Approximate values from a learned model for real and hypothetical materials (not calculations).

Within ML-r2SCAN+rVV10, the (110) surface of InP in F-43m is found to have an E$_{vac}$ − E$_{VBM}$ of 5.39 eV.